At the ML-r²SCAN+D3 level, amorphous Si32Se49Te19 (remark: a learned potential made the glass) shows an estimated band gap excluding tail states of 2.0 eV. At the ML-r²SCAN level, Cr3Ti2 (Fdd2) shows a ΔH_f of 0.1 eV/atom.